Surrogate-model predictions

formula  space group  system  theory  result
ZrSiO4  I41/amd  Fe migration by the interstitial mechanism, zircon-type, charge +2  estimated HSE06  migration enthalpy 0.48 eV
polar orthorhombic HfO2  -  vacant O site next to W at a site normally held by Hf  ML-HSE06  energy gain upon W_Hf(-3) + v_O(-1) → W_Hf–v_O(-4) 1.78 eV